These calculated values have been blurred a little, so none is exact

HfZrO4 [Pc], Mg on Hf's site next to W on Hf's site, an ordered alloy by approximate HSE06 hybrid DFT (remark: some electrons of Mg_Hf–W_Hf(-5) may be the host's own; Mg_Hf–W_Hf(-5) may not be converged; some electrons of Mg_Hf–W_Hf(-6) may be the host's own; Mg_Hf–W_Hf(-6) may not be converged) => (6-/5-) transition level below the conduction band -0.21 eV
fluorite CaF₂, (Na_Ca–V_F) defect complex by approximate HSE06 hybrid DFT => (2-/-) double acceptor level below the conduction band 0.06 eV
InP, (Hᵢ–Hᵢ) defect complex by approximate HSE06 hybrid DFT => (0/2+) transition level below the conduction band 1.05 eV
monoclinic HfO₂, (In_Hf–Mg_Hf) defect complex by approximate HSE06 hybrid DFT (remark: the host may rearrange around In_Hf–Mg_Hf(+2); the host may rearrange around In_Hf–Mg_Hf(+1)) => (+/2+) double donor level below the conduction band 5.2 eV
theta-Al₂O₃, (Ga_Al–Hᵢ) defect complex by approximate HSE06 hybrid DFT => (-/+) transition level below the conduction band 1.37 eV